Estimates for ideal, clean interfaces

film of YbIn(100) on TiO$_2$(112) [I4$_1$/amd]; ML-r2SCAN+rVV10 (remark: this method failed a lab check: work of separation); work of interfacial separation 2.1 J/m2
Mo(110) coating on Al-terminated AlB$_2$(0001); ML-r2SCAN+rVV10 (remark: this method has passed no lab check, and failed one on pairs that react); work of separation (WoS) 4.7 J/m2
film of LaTe(100) on V(110); ML-r2SCAN+rVV10; work of interfacial separation 2 J/m2
I4/mmm PbF4(001) on Fm-3m BaO(100); ML-r2SCAN+rVV10; work of interfacial separation 1 J/m2
Ru(0001) coating on Ta$_3$N$_5$(011); ML-r2SCAN+rVV10 (remark: this method failed its lab check); work of separation (WoS) 2.1 J/m2
film of Ir(110) on BiGaO$_3$(010); ML-r2SCAN+rVV10 (remark: this method failed a lab check: work of separation); work of interfacial separation 1 J/m2
film of YCo$_5$(10-10) on InNbO$_4$(010); ML-r2SCAN+rVV10 (remark: this method failed a lab check: work of separation); work of interfacial separation 2.4 J/m2
Pbcn FeAl3Si2(001) on Fm-3m Pt(100); ML-r2SCAN+rVV10; work of interfacial separation 5.2 J/m2
film of HfIr$_3$(111) on Sm(0001); ML-r2SCAN+rVV10; work of interfacial separation 4 J/m2
I4/m Ta4N5(100) on I41md TaAs(101); ML-r2SCAN+rVV10; work of interfacial separation 2.4 J/m2
film of Y$_2$C(10-14) on Pt(110); ML-r2SCAN+rVV10; work of interfacial separation 4.5 J/m2
film of PrMg$_2$(110) on CoGe(001); ML-r2SCAN+rVV10; work of interfacial separation 3.3 J/m2